Surrogate-model predictions

At the ML-predicted r2SCAN+rVV10 level, Pb(111) on a CaWO$_4$(112) (scheelite type) substrate (remark: this method failed a lab check: a work of adhesion's change between two substrates) shows a work of separation of 0.4 J/m^2.

At the ML-predicted r2SCAN+rVV10 level, F-43m ZnS(100) on Pa-3 SrN2O6(100) shows a work of separation of 0.32 J/m^2.

At the ML-predicted r2SCAN+rVV10 level, P42/mnm MoO2(001) on P212121 Ag2SiO3(001) (remark: this method failed a lab check: work of separation) shows a work of separation of 1 J/m^2.

According to ML-predicted r2SCAN+rVV10, CuAu$_3$(110)/Al(111) has a work of separation of 2.7 J/m^2.